{"compound": "film of antifluorite Li₂O (111) on orthorhombic BaGeO₃ (001)", "method": "ML-r²SCAN+rVV10", "interface dipole barrier [eV]": 0.1}
{"compound": "film of tetragonal Bi₂OS₂ (001) on cubic SrF₂ (110), lattice match 2", "method": "ML-r²SCAN+rVV10", "interface dipole barrier [eV]": 0.7}
{"compound": "Cmcm Nb2B3(010) on R-3c LaAlO3(0001), fit 2", "method": "ML-r²SCAN+rVV10", "interface dipole barrier [eV]": 1.2}
{"compound": "F-43m InAs(110) on Fm-3m GeTe(110), fit 2", "method": "ML-r²SCAN+rVV10", "interface dipole barrier [eV]": -0.1}
{"compound": "film of cubic Na₂S (111) on rhombohedral ZnSnO₃ (112̄0)", "method": "ML-r²SCAN+rVV10", "interface dipole barrier [eV]": -2.2}
{"compound": "film of tetragonal CdSnAs₂ (110) on olivine-type Ca₂GeO₄ (100)", "method": "ML-r²SCAN+rVV10", "interface dipole barrier [eV]": 2.2}
{"compound": "film of CsCl-type NdHg (100) on tetragonal Bi₂O₂Se (112)", "method": "ML-r²SCAN+rVV10", "interface dipole barrier [eV]": -0.8}
{"compound": "film of orthorhombic Au₂O₃ (110) on tetragonal Ba₄As₂O (001)", "method": "ML-r²SCAN+rVV10", "interface dipole barrier [eV]": 3.0}
{"compound": "film of cubic RbCl (100) on tetragonal SrAu₂O₄ (101)", "method": "ML-r²SCAN+rVV10", "interface dipole barrier [eV]": -1.1}
{"compound": "P2/c InNbO4(010) on F-43m AgI(110)", "method": "ML-r²SCAN+rVV10", "interface dipole barrier [eV]": -0.2}
{"compound": "film of rock-salt KI (110) on orthorhombic PbBi₂S₄ (001)", "method": "ML-r²SCAN+rVV10", "interface dipole barrier [eV]": -0.6}
{"compound": "film of bcc Cr (100) on rock-salt NaH (100)", "method": "ML-r²SCAN+rVV10", "interface dipole barrier [eV]": 2.6}
{"compound": "film of C15 YPt₂ (100) on kesterite Cu₂ZnGeTe₄ (001)", "method": "ML-r²SCAN+rVV10", "interface dipole barrier [eV]": -1.3}
{"compound": "Fm-3m Li2O(111) on Pnma Ca2Ge(001)", "method": "ML-r²SCAN+rVV10", "interface dipole barrier [eV]": -1.8}
{"compound": "film of orthorhombic BiInO₃ (110) on tetragonal SnO₂ (100)", "method": "ML-r²SCAN+rVV10", "interface dipole barrier [eV]": -1.7}
{"compound": "film of tetragonal BaTiO₃ (210) on tetragonal CuGaS₂ (110)", "method": "ML-r²SCAN+rVV10", "interface dipole barrier [eV]": -1.9}